Neural-network predictions for materials that may not exist.

formula, symmetry, functional, sunlight absorbed by an opaque piece [%]
Sr₉V₆Si₂C₃, "P6₃22, #182", ML-r2SCAN, 54.5
Sc₂Nb₃Ga₃, "Im3̄, #204", ML-r2SCAN, 41.8
K₂Yb₇InAgPb₃, "Pm, #6", ML-r2SCAN+rVV10, 49.8
NiIr₂Ge₂, "P4/nmm, #129", ML-r2SCAN, 43.6